Estimates from a network trained on simulations (not first-principles results).

When SrLaCu in #38 is calculated with ML-r2SCAN, the plasma frequency is 2.3 eV.
When a neutral F vacancy in CsPb2F5 in I4/mcm (F-rich) is calculated with ML-r2SCAN+rVV10, the formation energy is 5.1 eV.
When Ti4CuAl in #123 is calculated with ML-r2SCAN, the shear modulus is 60 GPa.
When Ti2PC2N in P4332 is calculated with ML-r2SCAN, the formation energy is -0.7 eV/atom.